Estimates, from a fitted model

Each compound, then its ML-estimated C_44 [GPa]
Ge2ZrCl12 (space group R-3c) 6.2
SbInS4 19
Co0.2Mn0.8Cr2O4 90
MnGaPd2 80
Al0.8Co6.32W0.22Mo0.66 140
Ti10Si7 110
Ho2Al3Sb3As2 29
AsPdRh 63